Surrogate-model predictions for real and hypothetical materials (not first-principles results)

a-Te₀.₅₇Se₀.₃₃Si₀.₁; ML-r²SCAN+rVV10 (remark: a learned potential made the glass); modulus of elasticity in tension: 16.4 GPa